Neural-network predictions for known or invented materials:

[ML-r2SCAN] ScNi2 on InGaP2(001): areal energy density of the interface = -0.41 J m⁻²
[ML-r2SCAN] Pd3Pb on InP(001): areal energy density of the interface = 0.11 J m⁻²